ML estimates for possibly hypothetical materials (not calculations)

When K<sub>3</sub>Bi<sub>2</sub>(021) surface in C2/c is calculated with ML-r2SCAN+rVV10, the work function is 2.5 eV.
When a film of Sr<sub>3</sub>Sn<sub>2</sub>O<sub>7</sub>(100) on BaO(100) is calculated with ML-r2SCAN+rVV10 with HSE06 band edges, the VBO (Sr<sub>3</sub>Sn<sub>2</sub>O<sub>7</sub> relative to BaO) is -0.9 eV.
When amorphous Ge47Si27S26 is calculated with ML-DFT-HSE06 (remark: a learned potential made the glass), the predicted E<sub>g</sub> excluding tail states is 1.8 eV.
When Cd<sub>0.5625</sub>Hg<sub>0.4375</sub>Te/CdTe on InAs(001) is calculated with ML-HSE06 with spin–orbit coupling (remark: this method failed a lab check), the VBO (Hg<sub>0.4375</sub>Cd<sub>0.5625</sub>Te relative to CdTe) is 0.2 eV.
When Y<sub>7</sub>MnNi<sub>2</sub>Sn<sub>2</sub>Sb in P4/mmm is calculated with ML-DFT-r2SCAN, the predicted bandgap energy is 0.0 eV.
When Al15Ge4Bi8As4Au in C2 is calculated with ML-r2SCAN+rVV10, the modulus of elasticity in shear is 31 GPa.
When a substitutional Se impurity at the I site in Ba<sub>3</sub>S<sub>4</sub>I<sub>2</sub> in C2/c is calculated with ML-r2SCAN+rVV10 with HSE06 band edges (remark: further charges may be stable), the charge-state transition level (0/−) referenced to the VBM is 0.8 eV.
When TaSi<sub>2</sub>(0001) on rhombohedral LaAlO<sub>3</sub>(10-14) is calculated with ML-r2SCAN+rVV10 (remark: this method failed a lab check), the work of separation is 1.6 J/m^2.
We ran ML-DFT-r2SCAN on Na<sub>2</sub>LiV<sub>3</sub>S<sub>9</sub>(100) surface in P1 and found that its γ<sub>surf</sub> is 0.2 J/m^2.
When an O vacancy in Bi<sub>2</sub>SeO<sub>6</sub> in Pca2<sub>1</sub> (growth conditions giving the lowest defect formation energy) is calculated with ML-r2SCAN with HSE06 band edges (remark: further charges may be stable), the ΔH<sub>f</sub> (E<sub>F</sub> = E<sub>VBM</sub> + E<sub>g</sub>/2) is 0.8 eV.
When AlSb<sub>0.1875</sub>As<sub>0.8125</sub>/Al<sub>0.875</sub>Ga<sub>0.125</sub>As<sub>0.625</sub>P<sub>0.375</sub> on GaAs(001) is calculated with ML-HSE06 with spin–orbit coupling (remark: this method failed a lab check), the CBO (Al<sub>0.875</sub>Ga<sub>0.125</sub>As<sub>0.625</sub>P<sub>0.375</sub> relative to AlAs<sub>0.8125</sub>Sb<sub>0.1875</sub>) is -0.1 eV.
When a neutral Fe vacancy in SrTiFe<sub>4</sub> in F-43m (Fe-rich regime) is calculated with ML-DFT-r2SCAN, the ΔE<sub>f</sub> is 1.2 eV.